Approximate values from a learned model for materials that may not exist:

According to ML-r2SCAN meta-GGA, AlPd₄La₅ (P4/mmm, tetragonal) has a mean interband ε″ (800–2500 nm) of 25.0.

At the ML-r2SCAN meta-GGA level, Ta3Ti3InN3 (I4/mmm) shows a mean interband ε″ (800–2500 nm) of 36.2.